Predictions of a model fitted to DFT for real and hypothetical materials:

[ML-r²SCAN] Pd2Pt8Sb in C2/m: 400–700 nm absorption cross section per volume of a sphere in water in the small-particle limit = 13.6 μm²/μm³
[ML-r²SCAN] Pt3Al8 in C2/m: 400–700 nm absorption cross section per volume of a sphere in water in the small-particle limit = 11.4 μm²/μm³
[ML-r²SCAN] La₂IrSn in P2₁/m: 400–700 nm absorption cross section per volume of a sphere in water in the small-particle limit = 15.2 μm²/μm³
[ML-r²SCAN] SmHgAs5P in P2/m: 400–700 nm absorption cross section per volume of a sphere in water in the small-particle limit = 8.93 μm²/μm³